## monoclinic Sm₂O₃, neutral vacant Sm site, Sm-rich chemical potentials
ML-r²SCAN results
formation enthalpy: 12.9 eV

## Sn₆CoLa₂ (P3̄m1), neutral vacant La site, La-rich chemical potentials
ML-r²SCAN results
formation enthalpy: 3.4 eV

## Ca6Ga3Si3RuRh (R32), neutral Ru vacancy, Ru-rich
ML-r²SCAN results
formation enthalpy: 1.9 eV

## Sr₅La₃Ge₄Ta₄Mo₂₄ (P1), neutral vacant Mo site, Mo-rich chemical potentials
ML-r²SCAN results
formation enthalpy: 1.6 eV

## Ca₂Si₅N₈ (Pmn2₁), neutral vacant Ca site, Ca-rich chemical potentials
ML-r²SCAN results
formation enthalpy: 6.9 eV

## BeLiSbO₄ (P1̄), neutral vacant O site, O-rich chemical potentials
ML-r²SCAN results
formation enthalpy: 3.3 eV

## Sc₅AsS₆ (P1), neutral vacant S site, S-rich chemical potentials
ML-r²SCAN+rVV10 results
formation enthalpy: 4.1 eV

## NiZr₂ (I4/mcm), neutral vacant Zr site, Zr-rich chemical potentials
ML-r²SCAN results
formation enthalpy: 2.8 eV